Surrogate-model predictions

| Formula | Space group | Case | Method | Result |
|---|---|---|---|---|
| 3C-SiC | - | substitutional germanium on the silicon sublattice beside boron at a carbon site | ML-predicted HSE06 | binding energy evaluated at mid-gap 0.1 eV |
| HfO2 | Pca21 | Ti migration by the interstitial mechanism, polar orthorhombic, charge +3 | ML-predicted r2SCAN | migration energy 2.82 eV |